Estimates, from a fitted model

Columns: ML-estimated formation enthalpy [eV atom⁻¹]; ML-estimated modulus of compression [GPa]; ML-estimated Debye temperature [kelvin]
Y4In23Pt6, -0.55 80 210
Li2.8P0.9Se0.1, -0.83 34 592
bromine pentoxide, 0.03 17 222
CoGaO3, -1.77 220 573
O3STi, -2.24 49 400
Mo0.76Ta0.24Se2, -0.79 52 236
Br6K2Mn, -1.38 16 144
AgF2IO2, -0.85 27 162
Mg2O8Si3, -3.15 170 772
beryllium phosphide, -0.49 100 751
HfPd2 (P63/mmc), -0.83 160 237
Mg3Te4, -0.84 30 191
NiO13S6, -1.21 22 299
Bi0.98Sc0.02O2, -1.12 80 264
In1.21Cu0.79Se2.1, -0.54 48 212
Co7Ge (No. 225), -0.08 180 434
SSe2Tm2, -2.18 64 241
palladium tetrachloride, -0.41 16 166
Cs2P2O4, -2.16 21 194
Al15Cr2Ni6, -0.41 130 539
TaGa2, -0.21 130 328
indium dibromide (No. 52), -0.94 13 115
AlBrCl3Rb, -1.97 11 150
Hg4Sn, -0.03 39 80.8